Predictions of a model fitted to DFT for materials that may not exist (not calculations)

compound & functional & remark & Young's modulus [GPa] \\
\hline
W$_{27}$Mo$_{25}$Co$_{22}$B$_{26}$ glass & ML-r²SCAN & a learned potential made the glass; the modulus is about 15% above a fully relaxed glass's & 237 \\